Surrogate-model predictions

{"compound": "monoclinic Ga2O3", "system": "defect pair of substitutional Mo on the Ga site and substitutional Li on the Ga site", "method": "estimated HSE06 hybrid DFT", "binding energy (positive if they attract) (Li_Ga(-2) + Mo_Ga(+2) → Li_Ga–Mo_Ga(0)) [eV]": 1.9}
{"compound": "zinc-blende GeSi", "system": "defect pair of substitutional Nb on the Si site and substitutional As on the Si site, ordered alloy phase", "method": "surrogate HSE06 hybrid DFT", "binding energy (positive if they attract) (As_Si(+1) + Nb_Si(-1) → As_Si–Nb_Si(0)) [eV]": 0.36}